Surrogate-model predictions for known or invented materials

Within ML-r2SCAN, BiCdF5 (space group P21/c) is found to have a D_calc of 6.6 g cm⁻³.